These calculated values have been blurred a little, so none is exact

{"formula": "HfO2", "case": "Ag in interstitial configuration in the +1 charge state, monoclinic", "xc": "approximate r2SCAN", "migration energy (in all three dimensions) [eV]": 2.25}